Surrogate-model predictions

We ran ML-estimated r2SCAN+rVV10 on Ti3AlC2(0001) on top of Cu3PSe4(110) (remark: this method failed a lab check: work of separation) and found that its work of separation is 3.4 J/m².
We ran ML-estimated r2SCAN+rVV10 on Ti3O(0001) on top of Sm2O2S(0001) (remark: this method failed a lab check: work of separation) and found that its work of separation is 2.9 J/m².
When PtSn(10-10) on top of Sr2NI(0001) is calculated with ML-estimated r2SCAN+rVV10 (remark: this method failed a lab check: work of separation), the work of separation is 0.3 J/m².
When Ho(0001) on top of IrSi(101) is calculated with ML-estimated r2SCAN+rVV10, the work of separation is 3.7 J/m².
We ran ML-estimated r2SCAN+rVV10 on Ti2O(0001) on top of Ta(110) and found that its work of separation is 4.7 J/m².
When Al2O3(0001) (corundum type) covered by CuZn(110) is calculated with ML-estimated r2SCAN+rVV10 (remark: this method failed a lab check: a work of adhesion's change between two substrates), the work of separation is 1.2 J/m².
When CuAlTe2(103) on top of hexagonal MoTe2(0001) is calculated with ML-estimated r2SCAN+rVV10, the work of separation is 0.2 J/m².
We ran ML-estimated r2SCAN+rVV10 on Ti2AlN(10-10) on top of V6Si5(011) and found that its work of separation is 2.4 J/m².